These notes report only estimates from a machine-learned model of what the named methods would give, not calculations or measurements. Some random noise has been added.

The predicted binding energy (neutral pair relative to its separate neutral parts, positive if bound) for an extra Co atom between lattice sites in the first coordination shell of the Zr_i defect in Si (Fd-3m), using estimated HSE06, is about 1.52 eV.
Q: What is the estimated HSE06 neutral-state binding energy for the Zr_i defect directly beside the F-on-Si substitution in silicon? A: about 2.7 eV.
For a pair of adjacent defects in germanium comprising a single Zr interstitial and Hf at a site normally held by Ge (remark: all defects neutral), the pair binding energy expected from estimated HSE06 is 1.6 eV.
The estimated HSE06 number for the interstitial-to-cluster binding energy of Si containing an interstitial Na atom attached to a single Be4V defect (remark: all defects neutral) is 3.13 eV.
The entry for the Nb_i defect held at the vacancy-dopant cluster Ga4V in germanium records the estimated HSE06 interstitial detachment energy (cost of moving the added interstitial far from the cluster, all species neutral) as 2.2 eV.
